Predictions of a model fitted to DFT for known or invented materials

Be3MgRh4(001) surface (P4/mmm); ML-r2SCAN meta-GGA; work function: 3.75 eV
Co4Pd2TaV (P4/mmm), tantalum diffusion via vacancies, path: the easiest; ML-r²SCAN on a learned potential's paths; migration barrier: 2.36 eV
Rh2ZnIn (Fm-3m); ML-r2SCAN meta-GGA; plasma frequency: 5.76 eV
CdCu2Se2SiTe2 (Fmm2), manganese-on-cadmium substitution, under the most favorable growth conditions for the defect; ML-r²SCAN+rVV10 with HSE06 band edges (remark: further charges may be stable); formation energy with Fermi level in mid gap: 0.04 eV
ScNi2Ga on InGaP2(001); ML-r²SCAN with HSE06 band edges (remark: this method failed a lab check); electron barrier: 0.54 eV
Bi2Te3 (R-3m), Bi vacancy; ML-DD-RSH-CAM (remark: further charges may be stable); transition level above valence band (0/-1): 0.07 eV
YGe5 (Immm); ML-r2SCAN meta-GGA; formation energy: -0.18 eV/atom
Ti3Rh5 on AlGaN2(0001); ML-r²SCAN with HSE06 band edges (remark: this method failed a lab check); electron barrier: 1.71 eV